Learned estimates of DFT results for known or invented materials (not calculations):

ML-r2SCAN meta-GGA gives Tl4CO4 (Cmc21) (at a temperature of 300 K) a C_V/V of 1.71 MJ/(m³ K).
ML-r2SCAN meta-GGA predicts that Mg5PbS6 (C2/m) (at a temperature of 300 K) has a C_V/V of 1.98 MJ/(m³ K).
ML-r2SCAN meta-GGA gives Al2SbP (P-4m2) (at a temperature of 300 K) a C_V/V of 1.46 MJ/(m³ K).
ML-r2SCAN meta-GGA gives Hf3Mg2Mn2Te2O7 (P21/m) (at 300 K) a C_V/V of 2.26 MJ/(m³ K).
ML-r2SCAN meta-GGA gives Rb2RhH5 (P4/mmm) (at a temperature of 300 K) a C_V/V of 1.21 MJ/(m³ K).
ML-r2SCAN meta-GGA predicts that Sr2Mg2O2TeSe (Cm) (at a temperature of 300 K) has a C_V/V of 1.65 MJ/(m³ K).
ML-r²SCAN+U gives Cr3Sr7O13P (F-43c) (at a temperature of 300 K) a C_V/V of 2.14 MJ/(m³ K).
ML-r²SCAN+rVV10 gives LiVRuSi (F-43m) (at 300 K) a C_V/V of 2.83 MJ/(m³ K).
ML-r2SCAN meta-GGA gives RbAlP4O12 (Ibam) (at a temperature of 300 K) a C_V/V of 1.87 MJ/(m³ K).
ML-r2SCAN meta-GGA predicts that RbNaLa2P4O14 (Pnma) (at a temperature of 300 K) has a C_V/V of 1.94 MJ/(m³ K).
ML-r2SCAN meta-GGA predicts that CaMnWO6 (P312) (at a temperature of 300 K) has a C_V/V of 2.49 MJ/(m³ K).
ML-r²SCAN+rVV10 gives Ba2GeSe5 (R-3) (at 300 K) a C_V/V of 1.33 MJ/(m³ K).
ML-r2SCAN meta-GGA gives SnPSeS2 (P21/c) (at a temperature of 300 K) a C_V/V of 1.49 MJ/(m³ K).
ML-r2SCAN meta-GGA predicts that NaLiSe (P4/nmm) (at a temperature of 300 K) has a C_V/V of 1.93 MJ/(m³ K).
ML-r²SCAN+U predicts that Fr2Co3V2O8(OH)2 (C2/m) (at 300 K) has a C_V/V of 2.15 MJ/(m³ K).
ML-r²SCAN+U predicts that BaCo2O4 (Cmc21) (at a temperature of 300 K) has a C_V/V of 2.21 MJ/(m³ K).
ML-r²SCAN+U predicts that NiHfF6 (R-3) (at a temperature of 300 K) has a C_V/V of 2.49 MJ/(m³ K).
ML-r2SCAN meta-GGA predicts that CaSnSiS4 (P21/m) (at a temperature of 300 K) has a C_V/V of 1.56 MJ/(m³ K).
ML-r2SCAN meta-GGA gives CuAlGeSiN4 (Pc) (at 300 K) a C_V/V of 2.56 MJ/(m³ K).
ML-r2SCAN meta-GGA gives niobyl phosphate (P212121) (at a temperature of 300 K) a C_V/V of 1.99 MJ/(m³ K).
ML-r2SCAN meta-GGA gives Zn4B6O12Se (P21/c) (at 300 K) a C_V/V of 2.41 MJ/(m³ K).
ML-r2SCAN meta-GGA gives MgGa3ZrN5 (P-1) (at 300 K) a C_V/V of 2.55 MJ/(m³ K).
ML-r2SCAN meta-GGA predicts that Ba5(AsO4)3F (P63/m) (at a temperature of 300 K) has a C_V/V of 1.86 MJ/(m³ K).
ML-r2SCAN meta-GGA gives Y3B3MoS3O9 (C2/m) (at a temperature of 300 K) a C_V/V of 2.17 MJ/(m³ K).